Learned estimates of DFT results for real and hypothetical materials:

compound, method, remark, zero-frequency dielectric constant
amorphous Pb49B27Sb24 oxide, ML-r2SCAN, a learned potential made the glass, 15
amorphous Si97Ge3 oxide, ML-r2SCAN, a learned potential made the glass, 3.8
amorphous Si57In36W7 oxide, ML-r2SCAN, a learned potential made the glass, 8
"non-crystalline In–Ge–W–O (35.48 at.% In, 2.73 at.% Ge, 0.78 at.% W and 61.01 at.% O)", ML-r2SCAN, a learned potential made the glass, 16